Surrogate-model predictions

When orthorhombic Cu2GeTe3(010) on top of cubic Ag(100) is calculated with ML-estimated r2SCAN+rVV10, the ideal work of separation is 0.99 J/m^2.
When cubic CaSe(100) on top of hexagonal BeO(10-10) is calculated with ML-estimated r2SCAN+rVV10, the ideal work of separation is 1.2 J/m^2.
We ran ML-estimated r2SCAN+rVV10 on Fm-3m ZrB12(110) on Pm-3m RuAl(110) and found that its ideal work of separation is 4.68 J/m^2.
We ran ML-estimated r2SCAN+rVV10 on tetragonal CuAu(001) on top of cubic AlSb(110) (remark: this method failed a lab check: work of separation) and found that its ideal work of separation is 1.97 J/m^2.
We ran ML-estimated r2SCAN+rVV10 on cubic TaN(100) on top of hexagonal Ta3AlC2(0001) and found that its ideal work of separation is 3.9 J/m^2.
We ran ML-estimated r2SCAN+rVV10 on C2/m TaSb2(20-1) on P63/mmc Sr(0001) and found that its ideal work of separation is 1.79 J/m^2.
We ran ML-estimated r2SCAN+rVV10 on R-3c LaAlO3(01-12) on I-42m Cu2CdSnS4(001) and found that its ideal work of separation is 1.11 J/m^2.
We ran ML-estimated r2SCAN+rVV10 on I4/mmm MoSi2(110) on I4/mmm In(110) and found that its ideal work of separation is 1.73 J/m^2.
When cubic TiRe(110) on top of rhombohedral B6As(10-11) is calculated with ML-estimated r2SCAN+rVV10 (remark: this method failed a lab check: work of separation), the ideal work of separation is 4.99 J/m^2.
We ran ML-estimated r2SCAN+rVV10 on a Ni(111) coating on B-terminated MgB2(10−14) (remark: this method has passed no lab check, and failed one on pairs that react) and found that its ideal work of separation is 3.18 J/m^2.
We ran ML-estimated r2SCAN+rVV10 on hexagonal VB2(10-12) on top of cubic InTe(110) and found that its ideal work of separation is 2.13 J/m^2.
When a Pt(111) coating on MoN(10−10) is calculated with ML-estimated r2SCAN+rVV10 (remark: this method has passed no lab check, and failed one on pairs that react), the ideal work of separation is 2.66 J/m^2.
We ran ML-estimated r2SCAN+rVV10 on cubic Mg2Ge(110) on top of orthorhombic CaTiO3(100) and found that its ideal work of separation is 1.24 J/m^2.
We ran ML-estimated r2SCAN+rVV10 on P63/mmc Ti2InN(10-10) on Pbcn W2C(101) and found that its ideal work of separation is 2.57 J/m^2.
When P-3m1 La2O2S(0001) on Pbam Pb3O4(110) is calculated with ML-estimated r2SCAN+rVV10, the ideal work of separation is 0.53 J/m^2.
We ran ML-estimated r2SCAN+rVV10 on a Hf(0001) coating on corundum-type Ga2O3(11−20) (remark: this method failed a lab check: a work of adhesion's change between two substrates) and found that its ideal work of separation is 4.03 J/m^2.
We ran ML-estimated r2SCAN+rVV10 on tetragonal TiAlN2(001) [rock salt (100)] on top of cubic ZnTe(100) (remark: this method failed a lab check: work of separation) and found that its ideal work of separation is 1.06 J/m^2.
We ran ML-estimated r2SCAN+rVV10 on tetragonal Ba2SnO4(001) on top of cubic RuS2(100) and found that its ideal work of separation is 0.54 J/m^2.
We ran ML-estimated r2SCAN+rVV10 on hexagonal Pm(0001) on top of cubic TaC(100) and found that its ideal work of separation is 2.65 J/m^2.
We ran ML-estimated r2SCAN+rVV10 on a Fe(110) coating on Al-terminated Ti2AlC(0001) (remark: this method has passed no lab check, and failed one on pairs that react) and found that its ideal work of separation is 3.87 J/m^2.
We ran ML-estimated r2SCAN+rVV10 on P4132 Mo3Al2C(100) on Cmcm TiSi2(010) and found that its ideal work of separation is 4.05 J/m^2.
When a Ca(001) coating on quartz-type GeO2(0001) is calculated with ML-estimated r2SCAN+rVV10 (remark: this method failed a lab check: a work of adhesion's change between two substrates), the ideal work of separation is 2.41 J/m^2.
We ran ML-estimated r2SCAN+rVV10 on a CoAl(110) coating on Si-terminated W5Si3(110) (remark: this method has passed no lab check, and failed one on pairs that react) and found that its ideal work of separation is 3.51 J/m^2.
We ran ML-estimated r2SCAN+rVV10 on cubic HoHg(100) on top of cubic K3OI(100) (remark: this method failed a lab check: work of separation) and found that its ideal work of separation is 1.72 J/m^2.
When cubic Pd(110) on top of tetragonal Pd4Se(110) is calculated with ML-estimated r2SCAN+rVV10, the ideal work of separation is 3.69 J/m^2.
When a CuZn(110) coating on OsB2(110) is calculated with ML-estimated r2SCAN+rVV10 (remark: this method has passed no lab check, and failed one on pairs that react), the ideal work of separation is 3.02 J/m^2.
We ran ML-estimated r2SCAN+rVV10 on Cmcm HfGe2(001) on P63/mmc Cd(0001) and found that its ideal work of separation is 1.27 J/m^2.
When cubic TaN(100) on top of trigonal SrZn2As2(0001) is calculated with ML-estimated r2SCAN+rVV10 (remark: this method failed a lab check: work of separation), the ideal work of separation is 1.22 J/m^2.
When hexagonal GaS(0001) on top of orthorhombic Y3TaO7(110) is calculated with ML-estimated r2SCAN+rVV10, the ideal work of separation is 0.5 J/m^2.
We ran ML-estimated r2SCAN+rVV10 on Sr(111) on LaPO4(001) (monazite structure) (remark: this method failed a lab check: a work of adhesion's change between two substrates) and found that its ideal work of separation is 0.88 J/m^2.
When cubic Ba3SnO(100) on top of tetragonal In(110) is calculated with ML-estimated r2SCAN+rVV10, the ideal work of separation is 1.27 J/m^2.
We ran ML-estimated r2SCAN+rVV10 on tetragonal Mo2N(001) on top of rhombohedral HgIn(01-12) and found that its ideal work of separation is 1.95 J/m^2.